Machine-learning estimates, not calculations

- tetragonal copper indium diselenide (101) with a cubic Sr3SnO(110) overlayer: ML-predicted r2SCAN+rVV10 (remark: this method failed a lab check: work of separation) separation work 1.4 J/m²
- orthorhombic divanadium carbide (110) with a cubic tantalum(110) overlayer: ML-predicted r2SCAN+rVV10 separation work 4.5 J/m²